These notes report only estimates from a machine-learned model of what the named methods would give, not calculations or measurements. Some random noise has been added.

Using surrogate r²SCAN, we find that the relaxed film-substrate work of separation for the Pb (001)/TiO2-ended SrTiO$_3$ (001) (cubic perovskite type) boundary decorated with chlorine at 6.6 atoms per nm² (remark: not checked against measurements) is 0.5 J m-2.
For the binding energy (positive if they attract) (between neutral defects) of the bismuth-phosphorus pair (Bi_{O}–P_{Be}) in wurtzite BeO (P6₃mc), surrogate HSE06 yields 4.0 eV.
Here the pair binding energy for neutral pair from neutral constituents (energy cost of separating the pair) for Y on Si's site next to interstitial B in diamond cubic Si (Fd-3m) is given by surrogate HSE06 as 4.2 eV.
[surrogate HSE06] The pairing energy (energy cost of separating the pair) for neutral defects for a Zr–Fe defect pair (Zr(i)–Fe(Ge)) in zinc-blende Si0.5Ge0.5 (F-43m, #216, chemically ordered alloy) is 2.4 eV.
This section concerns a pair made of an O monovacancy and O-site N (V_O–N_O) in m-hafnium oxide, whose E_bind (positive if bound) for neutral defects in surrogate HSE06 is 2.9 eV.
For a cluster of three C and one Ge substituted next to a vacancy in Si (remark: all defects neutral), the total binding energy expected from surrogate HSE06 is 2.0 eV.
Question: For Br on Si's site next to interstitial Zr in zinc-blende SiGe (F-43m, an ordered alloy), what is the binding energy (positive if they attract) (between neutral defects) in surrogate HSE06? Answer: 2.11 eV.
Property: segregation energy per dopant atom; system: the Cl_i defect at the YPb$_2$ (relaxed from COD 1523371)/Si (111) interface (remark: an idealized interface); surrogate r²SCAN value: -5.9 eV.
Our surrogate HSE06 estimate of the binding energy (positive if they attract) (between neutral defects) for a vacancy of Se next to interstitial Ni in zinc-blende ZnSe (F-43m) is 2.1 eV.
